Estimates, from a fitted model

compound | ML-estimated lattice constant c [Å]
Fe0.02Ge0.98Mg0.5S7Sm3 (P63) is 5.76
AlFeZnO4 (R-3m, rhombohedral) is 12.34
CsNa4LiGa2H12 (R-3m) is 11.84
Dy(MnTb2)4 (I4/mmm) is 8.21
Y3Nb2N6 (I4/mmm, tetragonal) is 17.33
CuAl0.62Ga0.38O2 (R-3m, rhombohedral) is 17.77
EuCoAsF (P4/nmm, tetragonal) is 8.84
SmBaBrO2 (I4/mmm, tetragonal) is 17.63
SmAuGe (P63/mmc) is 7.54
Ba9Cr8O24 (R-3c, rhombohedral) is 16.64
FeAgP2H2O6 (I-42d, tetragonal) is 10.72
Na2BH4BrO4 (P4/nmm, tetragonal) is 5.10
Ho3Mg0.5SiS6.92Te0.08 (P63) is 5.94
NdBiS (P4/nmm) is 9.23
BaAlAsO (P6_3mc, hexagonal) is 9.49
Sr2FeGe2N0.14O6.86 (P-42_1m, tetragonal) is 5.54
Zr2Pt (I4/mmm, tetragonal) is 5.89
Tm2Al (P6_3/mmc, hexagonal) is 6.85
SrMnO4 (I4_1/a, tetragonal) is 10.05
Ce2.8La0.2Ag0.81SnS7 (P6_3, hexagonal) is 6.31
Ir0.8Sn0.2O2 (P4_2/mnm, tetragonal) is 4.611
CuMn (P63/mmc) is 3.763
ScCoIr (P63/mmc) is 7.40
Mn0.846Cd0.094Ge0.82Bi2.02Te5 (P-3m1, trigonal) is 25.10